monoclinic Be2 Ca1 F6 (space group C2/c, #15)
functional: ML-r2SCAN+U
m$_{e}$*: 0.63 m_0

triclinic CdH$_{25}$C$_{23}$N$_{3}$O$_{10}$F$_{2}$ (space group P$\bar{1}$, #2)
functional: ML-r2SCAN+rVV10
m$_{e}$*: 9.1 m_0

rhombohedral Ag1 Al2 Au4 Cu1 (space group R$\bar{3}$m, #166)
functional: ML-r2SCAN
bulk modulus: 140 GPa

tetragonal Ge2 Hf1 La4(001) surface (space group I4/mmm, #139)
functional: an ML model of the study of adsorption in HSE06+D4 (starting from r2SCAN's structures)
E$_{ads}$(S) from HSE06+D4: -3.18 eV

tetragonal Br2 F1 Rb1 (space group P4/mmm, #123), Sr at the Rb position
functional: ML-r2SCAN with HSE06 band edges
remark: further charges may be stable
E(+1/0) - E$_{VBM}$: 2.39 eV

rhombohedral Al2 Ca3 O6 (space group R$\bar{3}$, #148)
functional: ML-r2SCAN
static dielectric constant ε$_{0}$: 11.5

junction between Al$_{0.4375}$Ga$_{0.5625}$As and In$_{0.1875}$Ga$_{0.8125}$As (substrate: GaAs(001))
functional: ML-HSE06 with spin–orbit coupling
remark: this method failed a lab check
CBO (In$_{0.1875}$Ga$_{0.8125}$As relative to Al$_{0.4375}$Ga$_{0.5625}$As): -0.56 eV

Ba2CaMgSb2F2 (space group R3m)
functional: ML-r2SCAN
bulk modulus: 40.0 GPa

Pt(111) (Fm$\bar{3}$m) on a SnO$_{2}$(100) (P4$_{2}$/mnm) substrate, lattice match 2
functional: ML-r2SCAN+rVV10 with HSE06 band edges
remark: this method failed a lab check
n-type barrier height: 0.34 eV

ZrC(110) (rock salt type)–Pt$_{3}$Sn(111) interface
functional: ML-r2SCAN+rVV10
remark: this method failed a lab check
interfacial cleavage energy: 3.86 J/m²

rhombohedral Al1 B2 Lu1 O6 (space group R$\bar{3}$, #148)
functional: ML-r2SCAN
optical dielectric constant calculated with r2SCAN: 3.20

monoclinic Al9 Ca2 Si3 Sr4 (space group Cm, #8)
functional: ML-r2SCAN
bulk modulus: 51.5 GPa

triclinic In2 Ni1 Se4 (space group P1, #1)
functional: ML-r2SCAN+rVV10
bulk modulus: 34.8 GPa

ZrSc4Ir3Ru6Au (space group P-1)
functional: ML-r2SCAN
E$_{f}$: -0.57 eV atom⁻¹

triclinic Cu1 Dy1 O8 W2 (space group P$\bar{1}$, #2), Nb at the W position
functional: an ML model of the study of a defect (r2SCAN, against HSE06's band edges, with one trapped carrier's self-interaction removed)
remark: further charges may be stable
defect formation enthalpy at mid-gap E$_{F}$ under the growth conditions most favourable to the defect: 0.07 eV

triclinic Ga2 Mg1 Se3 Te1 (space group P1, #1), Ga-on-Te antisite
functional: ML-HSE06
remark: further charges may be stable
E(0/−1) - E$_{VBM}$: 1.66 eV

Fm-3m Pd(110) on Pm-3m KMgH3(110)
functional: ML-r2SCAN+rVV10 with HSE06 band edges
remark: this method failed a lab check
n-type barrier height: 1.20 eV

Y(HGeO2)3 (space group R3m)
functional: ML-r2SCAN
ε$_{inf}$: 3.26

cubic Pt (space group Fm$\bar{3}$m, #225), Si as a dilute alloying solute
functional: ML-r2SCAN
solution energy relative to the elemental solute: -1.40 eV

NiGe(001) (Pnma)/La$_{2}$O$_{2}$Se(0001) (P$\bar{3}$m1) junction
functional: ML-r2SCAN+rVV10
remark: this method failed a lab check
work of separation (WoS): 1.09 J/m²

monoclinic B2 Nb1 Ni5 Ru1 Sc1 (space group P2/c, #13)
functional: ML-r2SCAN
intrinsic resistivity at 300 K: 46.0 μΩ-cm

MgZn3Se4 (space group Pmn21), temperature: 300
functional: ML-r2SCAN
average LTC at room temperature excluding isotope scattering, from r2SCAN Boltzmann transport calculations: 12.3 W/m-K

Y3Pt on amorphous HfSiO4 with 4.5 O/nm² between them
functional: ML-r2SCAN
remark: a learned potential made the glass
work of adhesion W$_{ad}$ for rigid separation: 2.80 J/m²

junction between In$_{0.0625}$Al$_{0.0625}$Ga$_{0.875}$N and Al$_{0.625}$Ga$_{0.375}$N (substrate: Al$_{0.0625}$Ga$_{0.9375}$N(0001))
functional: ML-HSE06 with spin–orbit coupling
remark: this method failed a lab check
CBO (Al$_{0.625}$Ga$_{0.375}$N relative to In$_{0.0625}$Al$_{0.0625}$Ga$_{0.875}$N): 0.85 eV

CdS(11$\bar{2}$0) (P6$_{3}$mc)/Ca$_{4}$P$_{2}$O(001) (I4/mmm) junction
functional: ML-r2SCAN+rVV10
remark: this method failed a lab check
work of separation (WoS): 0.87 J/m²

junction between Al$_{0.5}$Ga$_{0.5}$As and AlP (substrate: InP(110))
functional: ML-HSE06 with spin–orbit coupling
remark: this method failed a lab check
CBO (AlP relative to Al$_{0.5}$Ga$_{0.5}$As): -0.24 eV

Si solute in hcp Co at 550 K
functional: ML-r2SCAN
GB segregation free energy: -0.26 eV

crystalline Pt$_{3}$W on top of amorphous HfO$_{2}$
functional: ML-r2SCAN
remark: a learned potential made the glass; this method failed a lab check
effective work function (EWF): 4.82 eV

Ta$_{2}$B contact on GaAs(110)
functional: ML-r2SCAN
interface energy E$_{int}$: 1.38 J/m²

WO$_{3}$(010) (monoclinic tungsten trioxide type)–CuZn(110) interface
functional: ML-r2SCAN+rVV10
remark: this method failed a lab check
interfacial cleavage energy: 0.67 J/m²

monoclinic Ce1 S6 Tm3 (space group P2$_{1}$/m, #11)
functional: ML-HSE06
remark: 4f levels left out
predicted energy band gap: 1.79 eV

PbTiO3/KTa0.25Nb0.75O3 on PbHfO3(001)
functional: an ML model of a dielectric-dependent hybrid with spin–orbit coupling
remark: this method failed a lab check
VBO (PbTiO$_{3}$ relative to KTa$_{0.25}$Nb$_{0.75}$O$_{3}$): 0.79 eV